ScAlCO (P63mc), B-on-C substitution / ML-r²SCAN with HSE06 band edges (remark: further charges may be stable) / (0/-) CTL above the VBM: 0.84 eV
Cd3P6O6N8 (P-3), Li-on-Cd substitution / ML-r²SCAN with HSE06 band edges (remark: further charges may be stable) / (0/-) CTL above the VBM: 0.76 eV
Sr6Y2Al4O15 (C2), N on O's site / ML-r²SCAN with HSE06 band edges (remark: further charges may be stable) / (0/-) CTL above the VBM: 2.32 eV
Ca2V2O7 (C2/m), Si on V's site / ML-r²SCAN with HSE06 band edges (remark: further charges may be stable) / (0/-) CTL above the VBM: 1.59 eV